README: all listed values are machine-learned estimates of what the stated method would give and should not be cited as calculations or measurements. Some random noise has been added.

In the estimated r2SCAN+rVV10 description of the Ir(111)/Nb2O5(110) stack with magnesium at 9.5 atoms per nm² between the layers (remark: this method failed a lab check: a work of adhesion's change between two substrates), the relaxed work of separation is 2.6 J m⁻².
Evaluating the best-site segregation energy for a substitutional aluminum atom at the boundary between Ge(100) and a film of HfGe2 (C49) (remark: an idealized interface) with estimated r²SCAN gives -0.8 eV.
Density functional theory with estimated r²SCAN puts the segregation energy (energy change on moving the dopant from inside the semiconductor to its most stable interface site) for one tantalum atom in an interstitial position at the interface that SiGe(110) forms with ZrSi2 (C49) (remark: an idealized interface) at -1.8 eV.
The estimated HSE06 capture energy (drop in energy on adding one neutral interstitial to the neutral cluster) for the defect in diamond-cubic Ge (Fd-3m) made by adding one oxygen atom in an interstitial position to a single Mg3V defect is about 4.1 eV.
For one molybdenum atom in an interstitial position trapped by the vacancy-dopant cluster C2V in Si, the sequential binding energy (energy with which the preformed neutral cluster holds one further neutral interstitial) at the estimated HSE06 level of theory is 3.64 eV.
The estimated r²SCAN result for the bulk-to-interface transfer energy (dopant energy at the best interface site minus that in the semiconductor) of the Ag3Sn/Si(100) heterointerface hosting chromium at an interstitial site (remark: an idealized interface) is -0.9 eV.
Note that the estimated r2SCAN+rVV10 relaxed interfacial work of separation for the Cd(0001)/ZrC(001) stack with 12.7 atoms of fluorine per square nanometre between the layers (remark: this method has passed no lab check, and failed one on pairs that react) is 1.08 J m⁻².
In the estimated r²SCAN description of the boron interstitial at an interface site in the Gd5Si3/Si(111) stack (remark: an idealized interface), the segregation energy per dopant atom is -4.2 eV.
As for Pt(111) bonded to CeO2(111) with carbon at a coverage of 0.38 ML in between (remark: not checked against measurements), the interfacial work of separation with estimated r²SCAN comes out at 1.2 J m⁻².
For a complex of an adsorbed chlorine atom and a single copper adatom at nearest-neighbour separation in 1L-MoSe2 (remark: all defects neutral), we find the estimated HSE06 binding energy to be 3.34 eV.
According to estimated r²SCAN, the work of separation after relaxation for an overlayer of Pt(111) on rutile-structured TiO2(110) with 9.1e14 atoms/cm² of fluorine at the buried interface (remark: not checked against measurements) equals about 0.7 J m⁻².
Within estimated HSE06, the pair binding energy (neutral pair from neutral constituents, positive if bound) for a substitutional tantalum dopant adjacent to a substitutional nitrogen dopant (Ta_Ge–N_Ge) in Ge (germanium) comes to 2.5 eV.
Entry for an overlayer of Rh(001) on LiNbO3(11-20) with 11.0 atoms of boron per square nanometre at the buried interface (remark: this method failed a lab check: a work of adhesion's change between two substrates): estimated r2SCAN+rVV10 relaxed work of separation (cost per unit area of detaching the film, with the impurity on the more favourable face) = 1.62 J m⁻².
